Estimates for ideal, clean interfaces

1. pyrite-type PdSb2 (111) grown on hexagonal BaAgP (0001): ML-predicted r2SCAN+rVV10 (remark: this method failed a lab check: work of separation) work of separation 1.05 J/m²
2. rock-salt HgPo (110) grown on fcc Au (111): ML-predicted r2SCAN+rVV10 work of separation 1.45 J/m²
3. L12 HfIr3 (100) grown on bcc W (110): ML-predicted r2SCAN+rVV10 work of separation 6.38 J/m²
4. bcc Cr (110) grown on tetragonal Cu2ZnSiTe4 (110): ML-predicted r2SCAN+rVV10 (remark: this method failed a lab check: work of separation) work of separation 2.03 J/m²
5. P4/mmm NbRu(110) on Pm-3m TbMg(100): ML-predicted r2SCAN+rVV10 work of separation 3.26 J/m²
6. monoclinic TiO (001) grown on orthorhombic Mo2C (111): ML-predicted r2SCAN+rVV10 work of separation 3.06 J/m²
7. A15 Nb3Te (110) grown on monoclinic NbSb2 (001): ML-predicted r2SCAN+rVV10 work of separation 3.61 J/m²
8. trigonal TiSe2 (0001) grown on 6H SiC (0001)A: ML-predicted r2SCAN+rVV10 (remark: this method failed a lab check: work of separation) work of separation 1.08 J/m²